Formula; Space group; Case; Method; Remark; Result
Ca1 Cu2 S2 Se2 Sn1; C2; -; ML-r2SCAN meta-GGA; -; predicted volume deformation potential of the minimum direct band gap -2.5 eV
intermetallic SrLaPd10; Pmmm; -; ML-r2SCAN meta-GGA; -; ε_2 at 633 nm 20
Pt2SnVSe6 (platinum tin vanadium selenide); Pmn21; -; ML-r2SCAN+rVV10; -; lowest plasma frequency ω_p 0.9 eV
C7H2AgF4NO; P-1; -; ML-r2SCAN+SOC; -; r2SCAN gap with SOC 2.1 eV
Ge2 Ir6 O23 Sn5; Pmc21; -; ML-r2SCAN+rVV10; -; maximum magnetic moment on an individual atom 0.27 μB
B–Si–O–N glass (22.5 at.% B, 19.2 at.% Si, 30.9 at.% O and 27.4 at.% N); -; -; ML-r2SCAN+rVV10; a learned potential made the glass; avg. CN of cations 3.4
Y6As3TeSe2; Imm2; -; ML-r2SCAN+rVV10; -; spectral extent of optical hyperbolicity 0.00 eV
SrBiO2Br; Cmcm; at 300 K; ML-r2SCAN meta-GGA; -; κ_lat (c axis) 6 W m⁻¹ K⁻¹
TiGa3/3C-SiC(110) interface; -; -; ML-r2SCAN with HSE06 band edges; this method failed a lab check; p-SBH 1.7 eV
intermetallic BaSc2Sn2; I4/mmm; -; ML-r2SCAN meta-GGA; -; smallest eigenvalue of the unscreened plasma frequency tensor 1.3 eV
Zn2InP; Cmcm; -; ML-r2SCAN meta-GGA; -; smallest eigenvalue of the unscreened plasma frequency tensor 2.7 eV
intermetallic Y2Mn3Ga5; P-4m2; -; ML-r2SCAN meta-GGA; -; T_lum (film thickness 10 nm) 24 %
Be1 Cu2 S1 Se3 Si1; C2/m; 300 K; ML-r2SCAN meta-GGA; -; heat-capacity-weighted anharmonic phonon linewidth as a percentage of frequency 2.3
intermetallic Nb6NiPt; Pm-3; -; ML-r2SCAN meta-GGA; -; R at λ = 633 nm 67 %
Al2 O10 P1 Rb1 Ti2; P212121; -; ML-r2SCAN+U and HSE06; -; highest transverse thin-film piezoelectric coefficient e_31,f 0.26 C/m2
intermetallic CaTaRh2; P4/mmm; -; ML-r2SCAN meta-GGA; -; avg. Im ε_inter for λ from 800 to 2500 nm 30